{"formula": "Ga2Eu2Ge6S3", "sg": "P-4m2", "xc": "ML-DFT (r2SCAN)", "modulus of rigidity (G) [GPa]": 38.6}
{"formula": "Ni4As3SeS4", "sg": "R3", "case": "(11-20) surface", "xc": "ML-DFT (r2SCAN)", "work function Φ [eV]": 5.22}
{"formula": "NaTaO3/LaGaxIn1−xO3 (x = 0.5) heterojunction, (001) orientation, at the in-plane lattice constant of NdScO3", "xc": "an ML model of a dielectric-dependent hybrid with spin–orbit coupling", "remark": "this method failed a lab check", "barrier height for holes going from NaTaO3 to LaGa0.5In0.5O3 [eV]": -0.03}
{"formula": "P6/mmm BaAg5(10-10) on P42/mnm MgF2(100)", "xc": "ML-r2SCAN+rVV10", "remark": "this method failed a lab check", "work of separation W_sep [J/m²]": 0.51}
{"formula": "Tl2K3P3O12", "sg": "C2/c", "xc": "ML-DFT (r2SCAN)", "predicted E_gap [eV]": 2.56}
{"formula": "Ti0.61Y0.26Al0.13O1.805 glass", "xc": "ML-r2SCAN+rVV10", "remark": "a learned potential made the glass", "Young's modulus [GPa]": 125}
{"formula": "Ge2Al2As4O13", "sg": "Pba2", "xc": "ML-hybrid DFT (HSE06)", "remark": "without LO-TO splitting", "maximum zone-center phonon frequency (no LO-TO splitting) [cm⁻¹]": 1018}
{"formula": "Cu2O(111) with a Ni(111) overlayer", "xc": "ML-r2SCAN+rVV10", "remark": "this method failed a lab check", "work of separation W_sep [J/m²]": 2.43}
{"formula": "strontium tantalum oxide Sr5Ta2O10", "sg": "Cmc21", "case": "(110) facet, from the bulk band edges", "xc": "ML-DFT (r2SCAN)", "IP [eV]": 4.70}
{"formula": "Al0.51Mg0.31Ca0.14B0.04O1.275 glass", "xc": "ML-r2SCAN+rVV10", "remark": "a learned potential made the glass", "gravimetric density [g/cm³]": 2.94}
{"formula": "Pmc21 InGaN2(100) [wurtzite (11-20)] on Cmcm YBO3(100)", "xc": "ML-r2SCAN+rVV10", "remark": "this method failed a lab check", "work of separation W_sep [J/m²]": 1.54}
{"formula": "strontium magnesium telluride Sr2MgTe3", "sg": "Pnma", "xc": "ML-r2SCAN+rVV10", "me* [m_0]": 0.43}
{"formula": "silver molybdenum sulfide Ag5MoS4", "sg": "P-1", "xc": "ML-DFT (r2SCAN)", "formation enthalpy [eV atom⁻¹]": -0.25}
{"formula": "VSi2 on 6H-SiC(0001)", "xc": "ML-DFT (r2SCAN)", "interfacial energy [J/m²]": 2.55}
{"formula": "rhodium copper antimonide Rh36CuSb23", "sg": "R3", "xc": "ML-DFT (r2SCAN)", "K0 [GPa]": 162}
{"formula": "RuTlH2Br8", "sg": "P1", "xc": "ML-r2SCAN+rVV10", "predicted E_gap [eV]": 0.44}
{"formula": "rubidium holmium cadmium telluride RbHoCdTe3", "sg": "Cmcm", "xc": "ML-DFT (r2SCAN)", "directionally averaged lattice thermal conductivity κl at 300 K for a monoisotopic composition (Peierls–Boltzmann equation, r2SCAN) [W/(m K)]": 0.88}
{"formula": "MoTe3O12", "sg": "P21", "case": "O vacancy (VO)", "xc": "ML-DD-RSH-CAM", "remark": "further charges may be stable", "charge-state transition level (-1/0) referenced to the VBM [eV]": 3.52}
{"formula": "rubidium uranium chloride Rb2UCl6", "sg": "Cmcm", "xc": "ML-hybrid DFT (HSE06)", "clamped-ion dielectric permittivity ε(∞)": 2.76}
{"formula": "Mg6SnSb2I4BrN3", "sg": "I41/acd", "xc": "ML-hybrid DFT (HSE06)", "predicted E_gap [eV]": 1.15}
{"formula": "Li5AlO4", "sg": "Pbca", "xc": "ML-hybrid DFT (HSE06)", "formation enthalpy [eV atom⁻¹]": -2.30}
{"formula": "LaGe on GaN(000-1)", "xc": "ML-r2SCAN with HSE06 band edges", "remark": "this method failed a lab check", "φBn [eV]": 1.09}
{"formula": "intermetallic YIrSn2", "sg": "Cmcm", "xc": "ML-hybrid DFT (HSE06)", "predicted E_gap [eV]": 0.00}
{"formula": "BaF2(110) with a Pb(111) overlayer", "xc": "ML-r2SCAN+rVV10", "remark": "this method failed a lab check", "work of separation W_sep [J/m²]": 0.27}